Estimates, from a fitted model

For each compound: ML-estimated highest phonon frequency [cm⁻¹]; ML-estimated Debye temperature [K]; ML-estimated formation enthalpy [eV atom⁻¹]; ML-estimated compression modulus [gigapascals]; ML-estimated atomic volume Ω [Å³]
MnSi3O6: 1109 578 -2.8 96 11.78
Ag2CoGeS4: 387 244 -0.40 61 20.8
Nd6NbLuPt6O25: 721 371 -2.3 174 12.81
Sr2Zn(ClS)2 (I4/mmm): 315 280 -2.2 46.1 24.3
CsZr0.4W1.6O6 (cesium zirconium tungsten oxide): 994 283 -2.5 67 15.81
NaFeH2CO5: 2719 442 -1.5 59 10.15
CaH9LaZn2: 1662 419 -0.37 44.6 10.87
C2Cl5N: 1582 157 -0.06 7.0 23.3
KTiNO: 887 425 -2.0 83 15.27
Ca2CoI2O2: 594 222 -2.1 35.4 22.0
CsLiSe5 (cesium lithium selenide) (Ibam): 351 150 -0.62 14.1 29.9
DyVTe4 (dysprosium vanadium telluride): 255 171 -0.8 36.0 28.4
Cr0.8Te0.2O3 (P21/c): 1053 268 -1.4 21.4 14.50
Na2MoP2O9: 1217 400 -2.4 42.9 13.04
Zr3Ga4C6 (zirconium gallium carbide): 773 538 -0.42 166 12.70
Ta3Sb3As2O20: 1039 376 -2.1 81 14.98
Yb4Cd3Se2O7: 514 286 -2.5 109 15.87
Co1.2Ni1.8P2O8: 1147 531 -2.0 102 10.76
Ba6Al3Ga8As15 (barium aluminum gallium arsenide): 357 266 -0.8 51 25.9
potassium hexachlorotechnetate (K2TcCl6): 355 190 -1.6 17.5 26.4
Cd2OsS4 (cadmium osmium sulfide): 400 225 -0.50 62 20.8
Fe2Co0.19Cu0.81O4 (iron cobalt copper oxide): 681 492 -1.5 166 10.49
Co2SbO2: 583 352 -1.1 132 12.60